Predictions of a model fitted to DFT (not first-principles results)

Crystal, Space group, Theory, Intraband plasma frequency [eV]
P2Mg, I4/mmm, ML-r2SCAN, 4.59